ML estimates for possibly hypothetical materials

Crystal  Functional  Remark  Result
junction between AgTaO3 and CaHfO3, coherently strained to (001)-oriented AgNbO3  an ML model of a dielectric-dependent hybrid+SOC  this method failed a lab check  valence band discontinuity ΔE_v (positive if higher in AgTaO3) 0.9 eV
SrSn0.75Ge0.25O3/NaTaO3 on KNbO3(001)  an ML model of a dielectric-dependent hybrid+SOC  this method failed a lab check  valence band discontinuity ΔE_v (positive if higher in SrSn0.75Ge0.25O3) -0.2 eV
junction between Sr0.5Pb0.5Hf0.25Ti0.75O3 and LaScO3, coherently strained to (001)-oriented K0.5Ag0.5NbO3  an ML model of a dielectric-dependent hybrid+SOC  this method failed a lab check  valence band discontinuity ΔE_v (positive if higher in Sr0.5Pb0.5Hf0.25Ti0.75O3) 0.8 eV
junction between β-AlxIn1−xGaO3 (x = 0.5) and β-(AlxGa1−x)2O3 (x = 0.125), coherently strained to (−201)-oriented β-AlGaO3  an ML model of a dielectric-dependent hybrid+SOC  this method failed a lab check  valence band discontinuity ΔE_v (positive if higher in β-Al0.5In0.5GaO3) 0.5 eV